Machine-learned estimates follow: all values approximate what the named method would give, and none is a calculation or measurement. Some random noise has been added.

In the case of interstitial Li and a single Co atom replacing Si in adjacent positions in the SiGe (F-43m) lattice (remark: all defects neutral), the binding energy from ML-predicted HSE06 is 1.8 eV.
We consider monolayer MoSe2 with substitutional H on the Se site sitting right next to a single Hf adatom, for which the ML-predicted HSE06 pair binding energy (neutral charge states, negative if unbound) is about 1.7 eV.
Modelling N at a site normally held by Si in the interfacial region of amorphous Al2Hf2O7/Si(001) (remark: an idealized interface; a learned potential made the glass) with ML-predicted r2SCAN, one finds that the interface segregation energy (lowest-energy interface site minus semiconductor bulk site) is about -1.6 eV.
The ML-predicted HSE06 binding energy (separated minus paired, all defects neutral) for the 1NN complex of Sn on the Si sublattice with the Ta_Si substitutional defect in Si is 1.0 eV.
